Estimates, from a fitted model

For each compound: ML-estimated Debye θ [K]; ML-estimated rigidity [GPa]
In₄CuY: 235, 33
AsLiNiO4: 525, 57
IrCeSi₂: 284, 59
Mn₅N₃: 507, 90
Cs₉HPb₃BrCl₁₅: 118, 5.9
CCeMo2P2: 420, 100
Bi₃SbTe₆: 161, 19
AuTlGd: 176, 34